However they are worded, all statements below give machine-learned estimates of the named method's results, not calculations or measurements. Some random noise has been added.

Question: For ZrN(110) coated with Sn(100), with B at a coverage of 2/3 ML at the boundary (remark: not checked against measurements), what is the work of separation after relaxation in ML-predicted DFT (r2SCAN)? Answer: about 1.5 J/m².
Property: interstitial trapping energy; system: the vacancy-centred SbV cluster in elemental silicon-I after capturing an interstitial Ti atom (remark: all defects neutral); ML-predicted hybrid DFT (HSE06) value: 2.5 eV.
If you need the binding energy (positive if they attract) (between neutral defects) for a pair made of copper in an interstitial position and tantalum in an interstitial position (Cu_{i}–Ta_{i}) in zincblende AlAs (F-43m), ML-predicted hybrid DFT (HSE06) gives 0.6 eV.
The entry for Ir(111)/Na2O(111) with N at 0.11 monolayer coverage between film and substrate (remark: this method failed a lab check: a work of adhesion's change between two substrates) records the ML-predicted r2SCAN+rVV10 separation energy per unit area (after relaxation, impurity kept on the side that minimizes the energy) as 0.4 J/m².
The ML-predicted hybrid DFT (HSE06) value of the E_bind for neutral defects (isolated defects minus complex) for the complex formed by Hf-site Ni and Hf-site Ga in tetragonal hafnium silicate (HfSiO4) (I41/amd) is about 0.7 eV.
Note on the nearest-neighbour configuration of substitutional Au on the W site and substitutional Ti on the W site in ML WSe2: pair binding energy (neutral charge states, negative if unbound) with ML-predicted hybrid DFT (HSE06) is 1.0 eV.
For the segregation energy (negative when the best interface site is more stable than a site inside the semiconductor) of Cr at an interstitial site at the interface between YGa6 and Si(001) (remark: an idealized interface), ML-predicted DFT (r2SCAN) yields about -1.0 eV.
This section concerns a vacancy decorated with two In and one Mg on adjacent substitutional sites in α-germanium, whose cluster binding energy (isolated neutral vacancy and dopants minus the neutral cluster) in ML-predicted hybrid DFT (HSE06) is 3.22 eV.
Note on TaIr3 on Si(001) with one Be atom in place of a host Si atom at the interface (remark: an idealized interface): segregation energy (energy change on moving the dopant from inside the semiconductor to its most stable interface site) with ML-predicted DFT (r2SCAN) is -2.15 eV.
The ML-predicted hybrid DFT (HSE06) number for the complex binding energy (neutral defects, positive means attraction) of C_i–Li_Ga in gallium(III) phosphide (GaP) is about 1.73 eV.
The entry for the Sr(111)/TiAl-terminated Ti3AlC(001) stack with P at a coverage of 3/4 ML between the layers (remark: not checked against measurements) records the ML-predicted DFT (r2SCAN) relaxed work of separation (cost per unit area of detaching the film, with the impurity on the more favourable face) as 1.3 J/m².
